These calculated values have been blurred a little, so none is exact

Compound & Symmetry & System & Theory & Remark & Result \\
\hline
alpha-Al2O3 & R-3c & Si-on-Al substitution as a nearest neighbour of substitutional C on the O site & approximate HSE06 & - & ε(+1/0) above the valence band maximum 2.87 eV \\
3C-SiC & - & vacancy left by a missing Si atom directly beside a vacancy on the Si sublattice & approximate HSE06 & v_Si–v_Si(0) can rearrange into a lower defect; v_Si–v_Si(-2) can rearrange into a lower defect & location of ε(0/-2) above the valence band edge 1.46 eV \\
monoclinic HfO2 & - & C on O's site next to La on Hf's site & approximate HSE06 & the host may rearrange around C_O–La_Hf(+5); C_O–La_Hf(+5) may not be converged; the host may rearrange around C_O(+6); C_O(+6) may not be converged; the host may rearrange around La_Hf(+2) & binding energy for E_F pinned at the host's own trapped hole's level 1.12 eV \\
baddeleyite (ZrO2) & - & nearest-neighbour configuration of N occupying one O site and substitutional Ta on the Zr site & approximate HSE06 & - & transition level above valence band (+3/0) 2.36 eV \\
Hf0.5Zr0.5O2 in hafnia's polar orthorhombic form, with Hf and Zr in alternate (001) planes & - & V_O vacancy beside an Y_Hf substitution & approximate HSE06 & - & equilibrium binding energy at the conduction band's bottom -0.03 eV \\
wurtzite AlN & - & nearest-neighbor pair of Mg substituting for Al and C replacing a N atom & approximate HSE06 & - & distance of the -1/-2 level below the conduction band 2.39 eV \\